At the ML-r2SCAN level, AgW2Se4 (P3m1) shows a shear modulus of 24.8 GPa.
According to ML-r2SCAN, Y5S6 (#143) has a shear modulus of 46.4 GPa.
According to ML-r2SCAN, Na5Cd6Ca4Al5S20 (Pc) has a shear modulus of 18.2 GPa.
According to ML-r2SCAN, BaLa2Nd2S7 (P1) has a shear modulus of 30.4 GPa.
At the ML-r2SCAN level, LaBaNiSn2 (P4/nmm) shows a shear modulus of 24.3 GPa.
At the ML-r2SCAN level, Y8Ce7N6 (R-3m) shows a shear modulus of 35.7 GPa.
At the ML-r2SCAN level, Co10VNbTi6Zr3 (#127) shows a shear modulus of 79 GPa.
At the ML-PBEsol level, Al10Co3Fe7 (#10) shows a shear modulus of 113 GPa.